Estimates, from a fitted model

For each compound: ML-estimated enthalpy of formation [eV/atom]; ML-estimated bulk modulus [GPa]
K3Al4As3P2 is -0.73, 35
Ge2B2Fe is -0.11, 160
Ta8O23 is -3.0, 150
MnRu is -0.09, 190
RbPbBr0.4Cl2.6 is -1.6, 19
Tl3Se2 is -0.33, 24
NaIO2Br2 is -0.8, 17
FeAg2GeS4 is -0.42, 62
TePrO3 is -2.5, 90
RhIn2 is -0.41, 110
Eu3Zn22 is -0.27, 72
Al2Zn9N8 is -0.48, 160
Zr0.94Mn0.06C0.91 is -1.0, 220
Ca2P3 is -1.0, 57
GdI5 (Pbcm) is -1.0, 12
GdSbO3 is -2.7, 79
Ni2MnSi is -0.44, 170
Mn0.1425Fe2.7075O4 is -1.7, 200
YbY6P3O18 is -3.6, 140
Cr2O2 is -1.9, 150
Na5Pb2 (R-3m) is -0.19, 18
NdRe6Ge6 is -0.22, 190
NF5 is -0.68, 5.7
CLLC is -2.5, 21
NdHo is -0.07, 38
V3Te is -0.28, 160
La2Pd4O9 is -1.8, 160
InCoO3 is -1.6, 200
Sc2CuCl8 is -1.9, 15
Zn0.97H0.03O (P63mc) is -1.8, 140
RbP3 is -0.33, 13
RbAs2ClO7 is -1.1, 26